Within ML-HSE06+SOC, the interface of Al0.5625In0.4375As with Al0.375In0.625P grown on In0.25Al0.75As(001) (remark: this method failed a lab check) is found to have a CBO (In0.625Al0.375P − In0.4375Al0.5625As) of 0.14 eV.
Within ML-HSE06+SOC, GaAs0.9375P0.0625/In0.1875Ga0.8125As on GaAs(001) (remark: this method failed a lab check) is found to have a CBO (In0.1875Ga0.8125As − GaAs0.9375P0.0625) of -0.23 eV.